Estimated by a model fitted to DFT

{"compound": "bixbyite Y2O3", "system": "Hf occupying one Y site in the first coordination shell of Ag on the Y sublattice", "method": "estimated HSE06", "remark": "shallow levels aren't counted", "0/-1 level relative to the VBM [eV]": 1.57}
{"compound": "β-Ga2O3", "space_group": "C2/m", "system": "Fe on Ga's site next to Sb on Ga's site", "method": "ML-HSE06", "remark": "shallow levels aren't counted", "ε(+1/0) above the valence band maximum [eV]": 3.71}
{"compound": "m-HfO2", "system": "Nb on the Hf site paired with a F atom at an interstitial site", "method": "ML-HSE06", "remark": "shallow levels aren't counted", "thermodynamic -1/-2 level above the valence band [eV]": 4.68}
{"compound": "α-quartz SiO2", "system": "complex of a C atom occupying a Si site and a Fe interstitial", "method": "ML-estimated HSE06", "remark": "shallow levels aren't counted", "ε(+1/0) referenced to the valence band edge [eV]": 4.32}
{"compound": "silicon", "system": "single Si interstitial as a nearest neighbour of N at an interstitial site", "method": "estimated HSE06", "remark": "shallow levels aren't counted", "energy of the +1/-1 transition above the valence band top [eV]": 1.09}
{"compound": "rutile SnO2", "system": "F_O-S_O pair", "method": "estimated HSE06", "remark": "shallow levels aren't counted", "thermodynamic charge transition level (+5/+3) from the valence band [eV]": 0.55}
{"compound": "Si2N2O", "space_group": "Cmc21", "system": "single F atom replacing N directly beside the Fe_i defect", "method": "estimated HSE06", "remark": "shallow levels aren't counted", "ε(-1/-2) − E_V [eV]": 5.6}
{"compound": "zircon, ZrSiO4", "system": "Al substituting for Si and an extra Cr atom between lattice sites on neighbouring sites", "method": "ML-HSE06", "remark": "shallow levels aren't counted", "E(-1/-2) − E_VBM [eV]": 6.27}
{"compound": "wurtzite GaN", "system": "nearest-neighbor pair of an extra, interstitial Ni atom and S in place of one N atom", "method": "ML-estimated HSE06", "remark": "shallow levels aren't counted", "transition level above valence band (+2/+1) [eV]": 1.21}
{"compound": "corundum (Al2O3)", "system": "complex of F at an O site and Re at an Al site", "method": "surrogate HSE06", "remark": "shallow levels aren't counted", "energy of the 0/-1 transition above the valence band top [eV]": 6.49}
{"compound": "zinc-blende SiGe", "space_group": "F-43m", "system": "In_Si-S_Ge complex, an ordered alloy", "method": "ML-HSE06", "remark": "shallow levels aren't counted", "transition level above valence band (0/-1) [eV]": 1.02}
{"compound": "β-Si3N4", "system": "nearest-neighbor pair of interstitial O and Se replacing a N atom", "method": "ML-predicted HSE06", "remark": "shallow levels aren't counted", "thermodynamic -1/-3 level above the valence band [eV]": 5.72}
{"compound": "zinc-blende CdTe", "system": "complex of Na at a Cd site and a F interstitial", "method": "estimated HSE06", "remark": "shallow levels aren't counted", "transition level above valence band (-1/-2) [eV]": 0.6}
{"compound": "wurtzite AlN", "system": "W at an Al site beside Na on the Al site", "method": "ML-HSE06", "remark": "shallow levels aren't counted", "location of ε(+2/+1) above the valence band edge [eV]": 0.71}
{"compound": "MgO", "space_group": "Fm-3m", "system": "one S atom in place of a host O atom next to a single Na atom replacing Mg", "method": "ML-HSE06", "remark": "shallow levels aren't counted", "thermodynamic +5/+3 level above the valence band [eV]": 0.01}
{"compound": "4H-SiC", "system": "Bi on the C sublattice directly beside Au on the C sublattice", "method": "surrogate HSE06", "remark": "shallow levels aren't counted", "thermodynamic charge transition level (+2/+1) from the valence band [eV]": 0.59}
{"compound": "bixbyite Sc2O3", "system": "vacancy of O next to interstitial Cr", "method": "ML-estimated HSE06", "remark": "shallow levels aren't counted", "-1/-2 ionization level above the VBM [eV]": 5.47}
{"compound": "BN", "space_group": "F-43m", "system": "Sr-on-B substitution directly beside La on the B sublattice", "method": "ML-predicted HSE06", "remark": "shallow levels aren't counted", "+1/0 level, VBM-referenced [eV]": 1.48}
{"compound": "Cu2O", "space_group": "Pn-3m", "system": "Lu_Cu-Zn_Cu complex", "method": "estimated HSE06", "remark": "shallow levels aren't counted", "(+3/+2) level measured from the valence band maximum [eV]": 0.59}
{"compound": "tetragonal SrTiO3", "system": "Be_Sr-C_O pair", "method": "surrogate HSE06", "remark": "shallow levels aren't counted", "energy of the 0/-2 transition above the valence band top [eV]": 2.85}
{"compound": "wurtzite ZnO", "space_group": "P63mc", "system": "single Mn interstitial immediately neighbouring one S atom in place of a host O atom", "method": "surrogate HSE06", "remark": "shallow levels aren't counted", "location of ε(+4/+3) above the valence band edge [eV]": 0.09}
{"compound": "bulk 2H-WS2", "system": "Fe_W-Mg_W complex", "method": "surrogate HSE06", "remark": "shallow levels aren't counted", "energy of the -2/-3 transition above the valence band top [eV]": 1.01}
{"compound": "diamond-cubic Ge", "space_group": "Fd-3m", "system": "Sb_Ge-N_i complex", "method": "surrogate HSE06", "remark": "shallow levels aren't counted", "+2/+1 level, VBM-referenced [eV]": 0.01}
{"compound": "HfSiO4", "space_group": "I41/amd", "system": "N_O-Sb_Hf complex", "method": "ML-HSE06", "remark": "shallow levels aren't counted", "energy of the +1/0 transition above the valence band top [eV]": 1.71}
{"compound": "rutile TiO2", "system": "Li_Ti substitutional defect and Mg substituting for Ti side by side", "method": "ML-estimated HSE06", "remark": "shallow levels aren't counted", "E(-3/-5) − E_VBM [eV]": 1.06}
{"compound": "α-quartz GeO2", "system": "1NN complex of one Li atom in an interstitial position with the Hf_Ge substitutional defect", "method": "ML-predicted HSE06", "remark": "shallow levels aren't counted", "transition level above valence band (+1/-1) [eV]": 4.81}
{"compound": "zinc-blende AlAs", "system": "V_As defect paired with a single As vacancy at nearest-neighbour distance", "method": "ML-predicted HSE06", "remark": "shallow levels aren't counted", "0/-2 charge-state transition energy above the VBM [eV]": 1.58}
{"compound": "monoclinic ZrO2", "system": "In on Zr's site next to P on O's site", "method": "estimated HSE06", "remark": "shallow levels aren't counted", "ε(+2/-2) − E_V [eV]": 2.78}
{"compound": "rhombohedral LaAlO3", "system": "nearest-neighbor pair of a K interstitial and a missing O atom", "method": "surrogate HSE06", "remark": "shallow levels aren't counted", "+3/+1 ionization level above the VBM [eV]": 3.41}
{"compound": "c-In2O3", "system": "Cl_i interstitial beside substitutional Si on the O sublattice", "method": "ML-predicted HSE06", "remark": "shallow levels aren't counted", "transition level for +3/+1 relative to the VBM [eV]": 1.78}
{"compound": "crystalline InGaZnO4, with Ga and Zn ordered in rows", "system": "Re atom occupying an In site paired with a V_Ga vacancy", "method": "ML-predicted HSE06", "remark": "shallow levels aren't counted", "transition level above valence band (+3/+1) [eV]": 0.43}
{"compound": "molybdenite (MoS2)", "space_group": "P63/mmc", "system": "Ag_Mo-Sc_Mo pair", "method": "ML-HSE06", "remark": "shallow levels aren't counted", "(-1/-2) level measured from the valence band maximum [eV]": 0.64}